Calculated results with some random noise added

compound & symmetry & case & method & remark & result \\
\hline
ordered ferroelectric Hf$_{0.5}$Zr$_{0.5}$O$_2$ & - & interstitial H ($\mathrm{H_{i}}$) diffusion, +1 charge state & approximate HSE06 & - & migration energy for two-dimensional diffusion in the (0 1 0) plane 0.78 eV \\
4H-SiC & P63mc & Mg on Si's site next to interstitial O & approximate HSE06 & - & binding energy of the complex (positive if bound) for $\mathrm{Mg_{Si}}$[0] + $\mathrm{O_{i}}$[0] -> ($\mathrm{Mg_{Si}}$–$\mathrm{O_{i}}$)[0] 2.03 eV \\
zinc-blende gallium arsenide & F$\bar{4}$3m & Cu-Se pair ($\mathrm{Cu_{Ga}}$–$\mathrm{Se_{As}}$) & approximate HSE06 & - & binding energy of the complex (positive if bound) for neutral defects 2.06 eV \\
antiferrodistortive strontium titanate & - & Mg-on-Ti substitution & approximate HSE06 & sensitive to the host's soft mode; the perfect host can distort, which the reference lacks; the host may rearrange around Mg_Ti(0) & transition level ε(-2/0) measured from the VBM 0.54 eV \\
zinc-blende InP & F-43m & S on P's site next to a vacancy of P & approximate HSE06 & - & binding energy of the complex (positive if bound) for $\mathrm{S_{P}}$[+1] + $\mathrm{V_{P}}$[+1] -> ($\mathrm{S_{P}}$–$\mathrm{V_{P}}$)[+2] -0.01 eV \\
hexagonal lanthanum oxide & P$\bar{3}$m1 & vacancy-H pair ($\mathrm{V_{La}}$–$\mathrm{H_{i}}$) & approximate HSE06 & the host may rearrange around v_La–H_i(0) & transition level ε(-2/0) measured from the VBM 1.43 eV \\
wurtzite aluminum nitride & - & diffusion of the $\mathrm{S_{N}}$-$\mathrm{V_{N}}$ complex, +2 charge state & approximate r2SCAN & The guest and the vacancy have formal charges of one sign, so they may repel, and be kept together only by the definition & migration energy for two-dimensional diffusion in the (0 0 1) plane 4.53 eV \\
alpha-alumina & - & Hf-Mg pair ($\mathrm{Hf_{Al}}$–$\mathrm{Mg_{Al}}$) & approximate HSE06 & - & transition level ε(-1/0) measured down from the CBM 1.24 eV \\
α-gallium nitride & - & F-Zn pair ($\mathrm{F_{N}}$–$\mathrm{Zn_{Ga}}$) & approximate HSE06 & - & binding energy of the complex (positive if bound) for Fermi level in the middle of the gap 1.74 eV \\
baddeleyite-type hafnium oxide & - & Al-Sr pair ($\mathrm{Al_{Hf}}$–$\mathrm{Sr_{Hf}}$) & approximate HSE06 & the host may rearrange around Al_Hf–Sr_Hf(0); the host may rearrange around Sr_Hf(0) & binding energy of the complex (positive if bound) for neutral defects 1.4 eV \\
2H-WS2 & P63/mmc & O on S's site next to interstitial H & approximate HSE06 & - & binding energy of the complex (positive if bound) for $\mathrm{O_{S}}$[0] + $\mathrm{H_{i}}$[+1] -> ($\mathrm{O_{S}}$–$\mathrm{H_{i}}$)[+1] 0.89 eV \\
α-quartz germanium dioxide & - & interstitial Fe ($\mathrm{Fe_{i}}$) diffusion, +3 charge state, unpaired electrons: 5 & approximate HSE06 & - & migration energy (E$_m$) parallel to [0 0 1] 0.98 eV \\
cubic indium oxide & - & Ga-vacancy pair ($\mathrm{Ga_{In}}$–$\mathrm{V_{In}}$) & approximate HSE06 & - & binding energy of the complex (positive if bound) for neutral defects 0.84 eV \\
monoclinic zirconia & - & Cl-F pair ($\mathrm{Cl_{O}}$–$\mathrm{F_{i}}$) & approximate HSE06 & the host may rearrange around F_i(0); F_i can rearrange into a lower defect & binding energy of the complex (positive if bound) for neutral defects 4.49 eV \\
silicon-I & - & Pd-H pair ($\mathrm{Pd_{Si}}$–$\mathrm{H_{i}}$) & approximate HSE06 & - & binding energy of the complex (positive if bound) for $\mathrm{Pd_{Si}}$[-1] + $\mathrm{H_{i}}$[+1] -> ($\mathrm{Pd_{Si}}$–$\mathrm{H_{i}}$)[0] 1.74 eV \\
diamond-cubic Ge & Fd-3m & Sn on Ge's site next to interstitial Li & approximate HSE06 & - & binding energy of the complex (positive if bound) for Fermi level at the conduction band minimum -0.21 eV \\
bixbyite yttrium oxide & - & interstitial Ti ($\mathrm{Ti_{i}}$) diffusion, +4 charge state & approximate r2SCAN & r2SCAN's barrier changed by -0.51 eV from the smaller supercell to the larger, so it may not be converged in the cell's size & 3D migration barrier 1.81 eV \\
zinc-blende ZnTe & - & interstitial Br ($\mathrm{Br_{i}}$) diffusion, +1 charge state & approximate r2SCAN & The final single points moved r2SCAN's barrier by -0.15 eV, so it depends on the k-points, or on which electronic state a run finds & 3D migration barrier 1.25 eV \\
wurtzite beryllium oxide & P6$_3$mc & Li-H pair ($\mathrm{Li_{Be}}$–$\mathrm{H_{i}}$) & approximate HSE06 & - & binding energy of the complex (positive if bound) for $\mathrm{Li_{Be}}$[0] + $\mathrm{H_{i}}$[+1] -> ($\mathrm{Li_{Be}}$–$\mathrm{H_{i}}$)[+1] 0.38 eV \\
cubic boron nitride & - & S-Si pair ($\mathrm{S_{N}}$–$\mathrm{Si_{B}}$) & approximate HSE06 & - & binding energy of the complex (positive if bound) for $\mathrm{S_{N}}$[+1] + $\mathrm{Si_{B}}$[0] -> ($\mathrm{S_{N}}$–$\mathrm{Si_{B}}$)[+1] -0.21 eV \\
orthorhombic disilicon dinitride oxide & - & interstitial Ag ($\mathrm{Ag_{i}}$) diffusion, neutral, unpaired electrons: 1 & approximate r2SCAN & - & migration energy (E$_m$) parallel to [0 0 1] 0.68 eV \\
beta-gallium oxide & - & Ca-Zr pair ($\mathrm{Ca_{Ga}}$–$\mathrm{Zr_{Ga}}$) & approximate HSE06 & - & binding energy of the complex (positive if bound) for $\mathrm{Ca_{Ga}}$[0] + $\mathrm{Zr_{Ga}}$[+1] -> ($\mathrm{Ca_{Ga}}$–$\mathrm{Zr_{Ga}}$)[+1] -0.15 eV \\
beta-silicon nitride & - & Ge-Mg pair ($\mathrm{Ge_{Si}}$–$\mathrm{Mg_{Si}}$) & approximate HSE06 & - & transition level ε(-1/0) measured down from the CBM 5.27 eV \\
alpha-quartz SiO2 & P3221 & Ga on Si's site next to Zr on Si's site & approximate HSE06 & - & binding energy of the complex (positive if bound) for $\mathrm{Ga_{Si}}$[-1] + $\mathrm{Zr_{Si}}$[0] -> ($\mathrm{Ga_{Si}}$–$\mathrm{Zr_{Si}}$)[-1] 0.06 eV \\
rock-salt magnesium oxide & - & diffusion of the $\mathrm{Cl_{O}}$-$\mathrm{V_{O}}$ complex, +3 charge state & approximate r2SCAN & - & 3D migration barrier 2.23 eV \\
2H-tungsten diselenide & P6$_3$/mmc & P-vacancy pair ($\mathrm{P_{Se}}$–$\mathrm{V_{Se}}$) & approximate HSE06 & - & binding energy of the complex (positive if bound) for Fermi level in the middle of the gap 0.31 eV \\
InGaZnO4 & P2/m & Ga on Zn's site next to N on O's site, an ordered alloy & approximate HSE06 & Ga_Zn–N_O(+4) may not be converged; N_O(+5) may not be converged & binding energy of the complex (positive if bound) for Fermi level at the valence band maximum -2.71 eV \\